compound	symmetry	functional	remark	highest Γ-point phonon frequency [cm^-1]
MgCdMo6Se7S7	Pmm2	ML-r2SCANh	without LO-TO splitting	458